Surrogate-model predictions

Calculations on a nearest-neighbor pair of a carbon atom at an interstitial site and gallium substituting for silicon in α-quartz SiO2 with ML-predicted HSE06 (remark: shallow levels aren't counted) yield a transition level above valence band (+1/0) of 3.61 eV. Calculations on the F_O-Hf_Cu pair in Cu2O in Pn-3m with estimated HSE06 yield a charge-neutral pair binding energy of 1.73 eV. With ML-HSE06, we obtain for Ca occupying one Al site paired with C occupying one O site at nearest-neighbour distance in θ-Al2O3 in C2/m a binding energy (positive if they attract) (C_O(-2) + Ca_Al(-1) → C_O–Ca_Al(-3)) of -1 eV. Calculations on the nearest-neighbour configuration of substitutional Sn on the Mg site and one Ge atom in place of a host Mg atom in B1 MgO with ML-estimated HSE06 yield an energy lowering upon pairing, Ge_Mg(0) + Sn_Mg(0) → Ge_Mg–Sn_Mg(0) of 0.62 eV. With ML-predicted r2SCAN, we obtain for vacancy-mediated molybdenum diffusion in BAs in F-43m (zinc-blende, on B's site, paired with a vacancy of B, charge -2) a long-range migration barrier of 3.68 eV. Calculations on Mg on Hf's site next to interstitial Mn in ferroelectric orthorhombic HfO2 with estimated HSE06 (remark: shallow levels aren't counted) yield a thermodynamic +3/+2 level above the valence band of 1.17 eV. With estimated HSE06, we obtain for the La_W-V_W pair in 2H-WSe2 in P63/mmc a defect-pair binding energy for La_W(-1) + v_W(0) → La_W–v_W(-1) of 1.98 eV. Calculations on Ge on C's site next to interstitial Cr in 4H-SiC in P63mc with estimated HSE06 yield a binding energy (attraction positive) for Ge_C(0) + Cr_i(+1) → Ge_C–Cr_i(+1) of 0.29 eV. With ML-r2SCAN, we obtain for vacancy-mediated sulfur diffusion in Nb in Im-3m (bcc, on Nb's site, paired with a vacancy of Nb) a kinetic barrier to long-range diffusion of 1.1 eV. With ML-predicted HSE06, we obtain for the Te_O-Li_i pair in orthorhombic Si2N2O (remark: shallow levels aren't counted) a +2/+1 level relative to the VBM of 0.48 eV. Calculations on Be_Ti + V_Ti complex carrying total charge -6 in anatase TiO2 with ML-estimated r2SCAN yield a hopping barrier for long-range diffusion of 1.87 eV. Calculations on the nearest-neighbour configuration of Ca occupying one Ge site and one Na atom in place of a host Ge atom in rutile GeO2 with ML-predicted HSE06 yield a binding energy (positive if they attract) (Ca_Ge(-2) + Na_Ge(-2) → Ca_Ge–Na_Ge(-4)) of -0.75 eV.